Estimates for ideal, clean interfaces

With estimated r²SCAN+rVV10, we obtain for P21/c Co2Al9(001) on P4/nmm CuMnAs(100) a work of separation of 2.4 J m-2. With estimated r²SCAN+rVV10, we obtain for R3m MoS2(0001) on P-3m1 CaMg2As2(10-11) a work of separation of 0.38 J m-2.